Q: What does ML-RPBE give for the (110) surface of NbRh2 [I4/mmm]?
A: The adsorption energy of atomic hydrogen at the GGA-RPBE level is -0.52 eV.

Task: estimate the ML model of the study of adsorption in HSE06 (starting from r2SCAN's structures) result for the (001) ZrAlRh2 surface [I4/mmm].
Answer: ΔE_S* (HSE06) -2.32 eV

Task: estimate the ML model of the study of adsorption in HSE06 (starting from r2SCAN+rVV10's structures) result for the (101) surface of NaRh2Sn2 [P4/mbm].
Answer: adsorption energy E_ads of CO calculated with the HSE06 hybrid functional -2.22 eV

Task: estimate the ML-RPBE result for the (0001) surface of Hf4AlGeC2 [P-6m2].
Answer: adsorption energy of atomic carbon at the GGA-RPBE level 1.19 eV

Task: estimate the ML-RPBE result for the (001) AlAu6Se2 surface [P21/m].
Answer: adsorption energy of atomic oxygen at the GGA-RPBE level 2.11 eV

Task: estimate the ML-RPBE result for the (11-1) surface of FeCr3O6 [P2/m].
Answer: adsorption energy of atomic sulfur at the GGA-RPBE level -0.12 eV

Task: estimate the ML-r²SCAN result for the (0001) PbInTe surface [R-3m].
Answer: ΔE_N* (r2SCAN) 2.42 eV

Task: estimate the ML model of the study of adsorption in HSE06+D4 (starting from r2SCAN's structures) result for the (110) RhPt4 surface [I4/mmm].
Answer: F adsorption energy (HSE06+D4) 0.37 eV

Task: estimate the ML model of the study of adsorption in HSE06 (starting from r2SCAN's structures) result for the (110) surface of Er3Ag4Pt9Au2 [P1].
Answer: ΔE_H* (HSE06) -0.77 eV

Q: What does ML-RPBE give for the (130) Ni15Al4Mn3Mg8 surface [Cmcm]?
A: The adsorption energy of atomic sulfur at the GGA-RPBE level is -2.26 eV.

Q: What does ML-RPBE give for the (010) double perovskite TaErSr2O6 surface?
A: The adsorption energy of atomic hydrogen at the GGA-RPBE level is 0.59 eV.

Q: What does ML-r²SCAN give for the (0001) surface of Sr6Co6IBr2 [P-6m2]?
A: The ΔE_H* (r2SCAN) is -0.50 eV.

Task: estimate the ML-r²SCAN result for the (201) surface of CaAu2Ga3 [C2/m].
Answer: ΔE_ads(COOH) at the r²SCAN level -1.32 eV

Task: estimate the ML model of the study of adsorption in HSE06 (starting from r2SCAN's structures) result for the (011) CdSrGe2P4 surface [P212121].
Answer: ΔE_S* (HSE06) -0.76 eV

Q: What does ML-RPBE give for the (010) Ni6Si3Sb surface [Pmc21]?
A: The adsorption energy of atomic carbon at the GGA-RPBE level is 3.26 eV.

Q: What does ML-RPBE give for the (101) InMgY3 surface [Cmcm]?
A: The adsorption energy of atomic chlorine at the GGA-RPBE level is -2.94 eV.